Rb2CO3 (P21/c) was studied in ML-hybrid DFT (HSE06), where its ε$_{inf}$ equals 2.3.

Within ML-r²SCAN and r²SCAN+rVV10, orthorhombic Cs$_{3}$TaTe$_{2}$S$_{2}$ (Pnma) is found to have an ε$_{inf}$ of 3.9.

Within ML-DFT (r2SCAN), cubic ThNiSb (F$\bar{4}$3m) is found to have an ε$_{inf}$ of 20.

Within ML-r²SCAN+U and HSE06, triclinic CrCo(PO$_{4}$)$_{2}$F$_{2}$ (P$\bar{1}$) is found to have an ε$_{inf}$ of 5.1.

Within ML-hybrid DFT (HSE06), ZnGa2Se4 (P21/m) is found to have an ε$_{inf}$ of 6.3.

Within ML-hybrid DFT (HSE06), monoclinic MgNiH$_{3}$BP$_{2}$O$_{10}$ (C2/c) is found to have an ε$_{inf}$ of 2.6.

Within ML-hybrid DFT (HSE06), triclinic Ag$_{2}$TaV$_{2}$S$_{6}$ (P$\bar{1}$) is found to have an ε$_{inf}$ of 10.

monoclinic BiPdI$_{5}$ (C2/m) was studied in ML-DFT (r2SCAN), where its high-frequency dielectric constant ε$_{∞}$ (r2SCAN) equals 7.2.

Within ML-hybrid DFT (HSE06), triclinic SrHf$_{7}$O$_{15}$ (P$\bar{1}$) is found to have an ε$_{inf}$ of 4.0.

cubic BaNd$_{2}$Se$_{3}$S (Fd$\bar{3}$m) was studied in ML-hybrid DFT (HSE06), where its ε$_{inf}$ equals 5.1.

rhombohedral CaCeAs$_{2}$ (R$\bar{3}$m) was studied in ML-r²SCAN and r²SCAN+rVV10, where its ε$_{inf}$ equals 13.

tetragonal Sr$_{2}$Ag$_{2}$NiO$_{2}$S$_{2}$ (I4/mmm) was studied in ML-r²SCAN and PBEsol+U, where its ε$_{inf}$ equals 7.5.

Within ML-DFT (r2SCAN), monoclinic CaMgGaPN$_{4}$ (Pc) is found to have a high-frequency dielectric constant ε$_{∞}$ (r2SCAN) of 4.5.

monoclinic Si$_{6}$H$_{4}$Cl$_{2}$N$_{2}$NiO (P2/c) was studied in ML-hybrid DFT (HSE06), where its ε$_{inf}$ equals 4.0.

trigonal Li$_{7}$TaO$_{6}$ (P3$_{1}$) was studied in ML-hybrid DFT (HSE06), where its ε$_{inf}$ equals 3.1.

monoclinic Dy$_{3}$SbO$_{3}$ (C2/m) was studied in ML-DFT (r2SCAN), where its ε$_{inf}$ equals 8.